Rough figures, taken from calculations and perturbed at random

According to approximate HSE06, the S_Si-N_i complex in diamond cubic Si (space group Fd-3m) has an energy gain upon S_Si(+1) + N_i(-1) → S_Si–N_i(0) of 1.8 eV. At the approximate HSE06 level, one Li atom in an interstitial position with Mg substituting for Si as its nearest neighbour in α-quartz SiO2 (remark: the host may rearrange around Mg_Si–Li_i(+2); the host may rearrange around Mg_Si(+1); a lower state of Mg_Si(+1) may be missing) shows a binding energy of the complex formed via Mg_Si(+1) + Li_i(+1) → Mg_Si–Li_i(+2) of 0.31 eV. At the approximate HSE06 level, Sc occupying one Hf site with La occupying one Hf site as its nearest neighbour in Hf0.5Zr0.5O2 in hafnia's polar orthorhombic form, with Hf and Zr in alternate (001) planes (remark: the host may rearrange around La_Hf–Sc_Hf(+1); the host may rearrange around La_Hf(+1)) shows a binding energy (positive if they attract) (La_Hf(+1) + Sc_Hf(0) → La_Hf–Sc_Hf(+1)) of 1.36 eV. According to approximate HSE06, a complex of Cl at an O site and Ta substituting for Zr in monoclinic ZrO2 has a stabilization energy of the pair in Cl_O(-1) + Ta_Zr(0) + e⁻ → Cl_O–Ta_Zr(-2) of 1.23 eV. At the approximate HSE06 level, the nearest-neighbour pair of substitutional C on the O site and substitutional Y on the Al site in α-Al2O3 (remark: C_O–Y_Al(-2) has rearranged away from the named sites) shows a complex binding energy for total charge -2 of 0.53 eV. At the approximate HSE06 level, a single Sb atom replacing Sn with a single Sn vacancy as its nearest neighbour in rutile SnO2 (remark: Sb_Sn–v_Sn can rearrange into a lower defect; v_Sn(-4) may not be converged; v_Sn can rearrange into a lower defect) shows an energy released by the reaction Sb_Sn(+1) + v_Sn(-4) → Sb_Sn–v_Sn(-3) of 1.53 eV. At the approximate HSE06 level, one Ga atom in place of a host Si atom in the first coordination shell of F occupying one C site in 4H-SiC (space group P63mc) shows a neutral-state association energy of 3.85 eV. At the approximate HSE06 level, Al at a site normally held by Hf in the first coordination shell of the Al-on-Hf substitution in HfO2 (space group Pca21) (remark: the host may rearrange around Al_Hf–Al_Hf(0)) shows a binding energy (positive if they attract) (between neutral defects) of 1.04 eV. According to approximate HSE06, the nearest-neighbour configuration of As on the Ga sublattice and the C_As substitutional defect in zinc-blende GaAs has a binding energy (positive if they attract) (As_Ga(0) + C_As(-1) → As_Ga–C_As(-1)) of 0.8 eV. At the approximate HSE06 level, a complex of an Al atom occupying a Zn site and Cu at a Zn site in wurtzite ZnO (space group P63mc) shows a reaction energy gain for Al_Zn(+1) + Cu_Zn(0) + e⁻ → Al_Zn–Cu_Zn(0) of 0.25 eV. At the approximate HSE06 level, boron substituting for gallium next to a Cd_Ga substitution in wurtzite GaN (space group P63mc) shows a binding energy (positive if they attract) (Fermi level at the conduction band's bottom) of 0.1 eV. According to approximate HSE06, magnesium substituting for indium next to silicon substituting for indium in bixbyite In2O3 has a binding energy of the neutral pair of 2.81 eV. According to approximate HSE06, the 1NN complex of W substituting for Mo with the O_S substitutional defect in bulk 2H-MoS2 has a neutral-state association energy of 0.33 eV. According to approximate HSE06, an extra, interstitial H atom paired with a H atom at an interstitial site in alpha-quartz GeO2 (space group P3121) (remark: the host may rearrange around H_i(-1)) has a binding energy associated with H_i(-1) + H_i(+1) → H_i–H_i(0) of 1.63 eV. At the approximate HSE06 level, the Cl_Se-Re_W complex in bulk 2H-WSe2 (remark: the donor level of Re_W is probably too deep) shows a binding energy (Fermi level at mid-gap) of -0.12 eV. According to approximate HSE06, a La atom occupying a Hf site paired with La on the Hf site in hafnon, HfSiO4 has a binding energy when E_F lies at the conduction band's bottom of -0.4 eV. According to approximate HSE06, B occupying one Al site paired with Y at a site normally held by Al at nearest-neighbour distance in wurtzite AlN has a binding energy of the pair in charge state 0 of 0.29 eV. According to approximate HSE06, a single C atom replacing Si and a single B atom replacing Si side by side in SiGe, ordered as zinc blende (the real alloy is random) (remark: B_Si–C_Si(-1) can rearrange into a lower defect; B_Si(-1) can rearrange into a lower defect; C_Si(0) can rearrange into a lower defect) has a complex binding energy, B_Si(-1) + C_Si(0) → B_Si–C_Si(-1) of 0.28 eV. At the approximate HSE06 level, Bi on Ge's site next to Ga on Ge's site in germanium shows a reaction energy gain for Bi_Ge(+1) + Ga_Ge(-1) → Bi_Ge–Ga_Ge(0) of 0.91 eV.